Surrogate-model predictions

P63/mmc Pt2Si3(10-10) on Fdd2 Sr3As4(110) / ML-r2SCAN+rVV10 (remark: this method failed a lab check: work of separation) / work of separation: 1.19 J/m²
NiTe2(0001) on VNi3(001) / ML-r2SCAN+rVV10 / work of separation: 2.55 J/m²
I4/mmm VNi3(001) on P42/nmc HfO2(001) / ML-r2SCAN+rVV10 (remark: this method failed a lab check: work of separation) / work of separation: 2.91 J/m²
Fd-3m NdPt2(110) on R32 Ni3S2(10-11) / ML-r2SCAN+rVV10 / work of separation: 2.07 J/m²